Properties predicted by machine learning for possibly hypothetical materials (not first-principles results):

compound	symmetry	functional	reflectivity (550 nm) [%]
RhMn3C	Pm-3m, No. 221	ML-r²SCAN	53.0
Si4Hf3AlAs8	R-3m, No. 166	ML-r²SCAN	46.2